Machine-learning estimates, not calculations

surrogate r²SCAN+rVV10 predicts that Fd-3m TiW(110) [bcc (110)] on Pm-3m SrMnO3(110) (remark: this method failed a lab check: work of separation) has a work of interfacial separation of 3.81 J m⁻².
surrogate r²SCAN+rVV10 gives the L12 NbIr3(110)/fcc Pt(111) interface a work of interfacial separation of 4.88 J m⁻².
surrogate r²SCAN+rVV10 gives the hexagonal ScB2(10-11)/B2 YAg(110) interface a work of interfacial separation of 2.49 J m⁻².
surrogate r²SCAN+rVV10 predicts that the tetragonal Y2Ge2O7(100)/wurtzite CuI(10-10) interface has a work of interfacial separation of 0.63 J m⁻².
surrogate r²SCAN+rVV10 predicts that the hexagonal Hf5Si3(10-11)/trigonal MgCl2(0001) interface (remark: this method failed a lab check: work of separation) has a work of interfacial separation of 0.41 J m⁻².
surrogate r²SCAN+rVV10 predicts that Pm-3m CoAl(110) on R-3m Sr2NBr(10-14) (remark: this method failed a lab check: work of separation) has a work of interfacial separation of 1.15 J m⁻².
surrogate r²SCAN+rVV10 gives the orthorhombic Sr2Ta2O7(010)/rhombohedral GaF3(10-14) interface a work of interfacial separation of 0.82 J m⁻².
surrogate r²SCAN+rVV10 gives the tetragonal NbTe4(110)/monoclinic ZrTe3(10-1) interface a work of interfacial separation of 0.29 J m⁻².
surrogate r²SCAN+rVV10 gives the chalcopyrite CuBS2(110)/cubic BaS(100) interface a work of interfacial separation of 0.54 J m⁻².
surrogate r²SCAN+rVV10 gives the TiSi2(010) [Fddd]/tetragonal W2B(211) interface a work of interfacial separation of 4.31 J m⁻².
surrogate r²SCAN+rVV10 predicts that the hexagonal PbI2(0001) [4H polytype]/tetragonal K2PdCl4(100) interface has a work of interfacial separation of 0.13 J m⁻².
surrogate r²SCAN+rVV10 predicts that the hexagonal BeO(11-20)/monoclinic LuNbO4(110) interface has a work of interfacial separation of 1.07 J m⁻².
surrogate r²SCAN+rVV10 predicts that the orthorhombic W2C(111)/bcc W(100) interface has a work of interfacial separation of 6.15 J m⁻².
surrogate r²SCAN+rVV10 gives V(110) in contact with 4H-structured SiC(10−10) (remark: this method failed its lab check) a work of separation (WoS) of 4.53 J m⁻².
surrogate r²SCAN+rVV10 predicts that the body-centered tetragonal In(001)/perovskite Ti3AlC(110) interface has a work of interfacial separation of 3.12 J m⁻².
surrogate r²SCAN+rVV10 gives the tetragonal TiSb2(110)/tetragonal InGaP2(100) [zincblende (110)] interface (remark: this method failed a lab check: work of separation) a work of interfacial separation of 1.24 J m⁻².
surrogate r²SCAN+rVV10 predicts that the orthorhombic Fe3C(010)/rhombohedral Al2O3(01-12) interface (remark: this method failed a lab check: work of separation) has a work of interfacial separation of 2.6 J m⁻².
surrogate r²SCAN+rVV10 predicts that R-3m SmSI(0001) on R-3m Ge4As2Te7(0001) has a work of interfacial separation of 0.19 J m⁻².
surrogate r²SCAN+rVV10 gives the cubic PdCu3(110)/fcc Au(111) interface a work of interfacial separation of 2.98 J m⁻².
surrogate r²SCAN+rVV10 gives the tetragonal WSi2(110)/L21 Co2FeAl(111) interface a work of interfacial separation of 4.27 J m⁻².
surrogate r²SCAN+rVV10 gives Al(001) in contact with SrMoO4(112) (remark: this method failed a lab check: a work of adhesion's change between two substrates) a work of separation (WoS) of 0.74 J m⁻².
surrogate r²SCAN+rVV10 predicts that the A15 Cr3Si(110)/cubic ZrRh3(110) interface has a work of interfacial separation of 5.57 J m⁻².
surrogate r²SCAN+rVV10 predicts that the kesterite Cu2ZnSnS4(001)/tetragonal Si3Ge(110) [diamond structure (100)] interface has a work of interfacial separation of 1.46 J m⁻².
surrogate r²SCAN+rVV10 predicts that the fcc Cu(111)/monoclinic In2Ge2O7(010) interface (remark: this method failed a lab check: work of separation) has a work of interfacial separation of 1.48 J m⁻².